Approximate values: calculated results with some random noise added.

Question: For the P-on-Si defect in atomic layer 2 (site 1, next to 4 Si atoms) of the Si/amorphous Ti0.33Si0.67 junction, sample 3, what is the energy change on segregation from the bulk in approximate HSE06 with spin–orbit coupling? Answer: about -0.5 eV.
Evaluating the energy change on segregation from the bulk for P-doped a-Ni0.50Si0.50/Si contact sample 2 (dopant on Si site 3, layer 1, coordination: 2 Ni + 2 Si) with approximate r²SCAN (VASP, unrelaxed, k points: 4) gives about -0.6 eV.
The approximate r²SCAN (VASP, relaxed) value of the energy change on segregation from the bulk for S substituting for Si in the amorphous Ti0.50(Si,Ge)0.50 contact film on Si0.5Ge0.5 (site 23 with 7 Ti, 1 Ge and 1 Si neighbors, wide sample 3) is -3.12 eV.
In this work, the energy change on segregation from the bulk for the P-doped a-Ti0.50(Si,Ge)0.50/Si0.5Ge0.5 contact (wide sample 3, dopant on Si site 3 in plane 5, coordination: 1 Ge + 3 Si) at the approximate r²SCAN (VASP, unrelaxed) level is about -0.81 eV.
In approximate r²SCAN (VASP, relaxed), the energy change on segregation from the bulk associated with substitutional Ga on Si site 1 (2 Ti, 2 Ge and 1 Si neighbors) in plane 1 of the amorphous Ti0.50(Si,Ge)0.50/Si0.5Ge0.5 interface (sample 10) is -0.6 eV.
We consider S in a void on the film side of the a-Ti0.62(Si,Ge)0.38/Si0.5Ge0.5 interface (sample 4, site 1, coordinated by 4 Ti, 2 Ge and 1 Si), for which the approximate r²SCAN (Ansatz, on VASP's structure) energy change on segregation from the bulk is -2.62 eV.
